Machine-learning estimates, not calculations

Task: estimate the ML-HSE06 result for substitutional P on the O site in the first coordination shell of the Cu interstitial in beta-Ga2O3 (C2/m) (remark: shallow levels aren't counted).
Answer: thermodynamic charge transition level (+6/+5) from the valence band 0.92 eV

Q: What does ML-estimated HSE06 give for the first-neighbour pair formed by a single Ta atom replacing Si and Pd substituting for C in 4H-SiC (remark: shallow levels aren't counted)?
A: The +2/+1 ionization level above the VBM is 0.74 eV.

Q: What does ML-predicted HSE06 give for Sr occupying one Ga site paired with the Y_Ga substitutional defect at nearest-neighbour distance in α-GaN (remark: shallow levels aren't counted)?
A: The ε(+1/0) − E_V is 0.31 eV.

Q: What does ML-predicted HSE06 give for the nearest-neighbour pair of an extra O atom between lattice sites and one P atom in place of a host O atom in hexagonal La2O3 (P-3m1) (remark: shallow levels aren't counted)?
A: The transition level above valence band (+1/-1) is 3.02 eV.

Task: estimate the surrogate HSE06 result for the nearest-neighbour pair of the Hf monovacancy and one W atom in place of a host Hf atom in HfO2 (Pca21) (remark: shallow levels aren't counted).
Answer: +2/+1 charge-state transition energy above the VBM 0.96 eV

Task: estimate the surrogate HSE06 result for the B-on-Y substitution paired with Ag at a site normally held by Y at nearest-neighbour distance in bixbyite Y2O3 (remark: shallow levels aren't counted).
Answer: -2/-3 level relative to the VBM 5.52 eV

Q: What does ML-HSE06 give for a complex of Ge replacing a Hf atom and a N interstitial in hafnon (HfSiO4) (remark: shallow levels aren't counted)?
A: The -1/-2 thermodynamic level (from VBM) is 4.83 eV.

Q: What does estimated HSE06 give for C on Si's site next to Nb on Si's site in alpha-quartz SiO2 (P3221) (remark: shallow levels aren't counted)?
A: The location of ε(-1/-2) above the valence band edge is 7.66 eV.

Task: estimate the estimated HSE06 result for the nearest-neighbour configuration of B at a site normally held by Al and a single As atom replacing N in wurtzite AlN (remark: shallow levels aren't counted).
Answer: +4/+3 level, VBM-referenced 0.28 eV

Task: estimate the surrogate HSE06 result for C on Cd's site next to Sn on Cd's site in zinc-blende CdTe (F-43m) (remark: shallow levels aren't counted).
Answer: transition level above valence band (+4/+2) 0.27 eV

Q: What does surrogate HSE06 give for the nearest-neighbour pair of one Fe atom in an interstitial position and the Sn vacancy in rutile SnO2 (remark: shallow levels aren't counted)?
A: The +2/+1 level relative to the VBM is 1.06 eV.

Q: What does ML-estimated HSE06 give for a vacancy on the B sublattice adjacent to one Cu atom in an interstitial position in h-BN (P63/mmc) (remark: shallow levels aren't counted)?
A: The ε(0/-1) − E_V is 2.07 eV.

Task: estimate the ML-HSE06 result for the Ca_Zr-Mo_Zr pair in monoclinic ZrO2 (remark: shallow levels aren't counted).
Answer: +2/0 ionization level above the VBM 0.87 eV

Q: What does ML-HSE06 give for the K_Si-Cr_i pair in beta-Si3N4 (remark: shallow levels aren't counted)?
A: The thermodynamic +2/+1 level above the valence band is 0.81 eV.

Task: estimate the surrogate HSE06 result for Sn occupying one Ge site in the first coordination shell of one C atom in place of a host O atom in rutile GeO2 (remark: shallow levels aren't counted).
Answer: -1/-2 level relative to the VBM 3.17 eV

Q: What does ML-HSE06 give for the nearest-neighbour pair of an interstitial La atom and the Cr_i defect in rhombohedral LaAlO3 (remark: shallow levels aren't counted)?
A: The ε(+1/0) referenced to the valence band edge is 5.03 eV.